# Learned estimates of DFT results for materials that may not exist

Task: estimate the ML model of a dielectric-dependent hybrid with spin–orbit coupling result for β-Al1.5Ga0.5O3/β-In0.25Lu1.75O3 on β-Al0.75In0.25GaO3(001) (remark: this method failed a lab check).
Answer: electron barrier from the first layer into the second -0.2 eV

Task: estimate the ML-HSE06 with spin–orbit coupling result for the SiGe (Ge content 53.125%)/SiGe (Ge content 28.125%) heterojunction, (001) orientation, at the in-plane lattice constant of Si (remark: this method failed a lab check).
Answer: electron barrier from the first layer into the second -0.1 eV

Q: What does ML-r2SCAN+rVV10 give for LaBiO4(110) surface [C2/c]?
A: The surface energy is 1.1 J/m².

Task: estimate the ML-r2SCAN result for K2TiMo3O12 [C2/c].
Answer: mean lattice thermal conductivity with one isotope of each element at 300 K by the Boltzmann equation in r2SCAN 0.8 W/(m K)